Surrogate-model predictions

Calculations on the Be(10-10) (P63/mmc)/TbZn(100) (Pm-3m) interface with ML-predicted r²SCAN+rVV10 yield an interface separation energy of 2.9 J m-2.

With ML-predicted r²SCAN+rVV10, we obtain for the YSi2(001) (I41/amd)/Ag2ZnSnS4(001) (I-42m) interface (remark: this method failed a lab check: work of separation) an interface separation energy of 1.11 J m-2.

Calculations on Pnma Co2Si(100) on Fd-3m SrPd2(100) with ML-predicted r²SCAN+rVV10 yield an interface separation energy of 2.76 J m-2.

Calculations on P42/mnm Ti2N(111) on Fm-3m BaSe(100) with ML-predicted r²SCAN+rVV10 (remark: this method failed a lab check: work of separation) yield an interface separation energy of 1.17 J m-2.

With ML-predicted r²SCAN+rVV10, we obtain for the Co2FeSi(111) (Fm-3m)/La2O2Se(0001) (P-3m1) interface (remark: this method failed a lab check: work of separation) an interface separation energy of 2.39 J m-2.

With ML-predicted r²SCAN+rVV10, we obtain for the Pd(110) (Fm-3m)/Mo3B2(100) (P4/mbm) interface an interface separation energy of 4.73 J m-2.

Calculations on the MgSb2O6(101) (P42/mnm)/CuInS2(101) (I-42d) interface with ML-predicted r²SCAN+rVV10 yield an interface separation energy of 0.81 J m-2.

Calculations on the ZrO2(110) (Fm-3m)/HfZrO4(001) (P-1) [baddeleyite (001)] interface with ML-predicted r²SCAN+rVV10 yield an interface separation energy of 2.01 J m-2.

Calculations on the Au(111) (Fm-3m)/SnF4(001) (I4/mmm) interface with ML-predicted r²SCAN+rVV10 (remark: this method failed a lab check: work of separation) yield an interface separation energy of 0.32 J m-2.

With ML-predicted r²SCAN+rVV10, we obtain for the CaZrO3(010) (Pnma)/CaF2(110) (Fm-3m) interface an interface separation energy of 1.23 J m-2.

With ML-predicted r²SCAN+rVV10, we obtain for P6/mmm LaGa2(10-11) on Pnma NiSi(001) an interface separation energy of 2.31 J m-2.

Calculations on the BiOCl(001) (P4/nmm)/La4Ti3O12(10-14) (R-3) interface with ML-predicted r²SCAN+rVV10 yield an interface separation energy of 0.36 J m-2.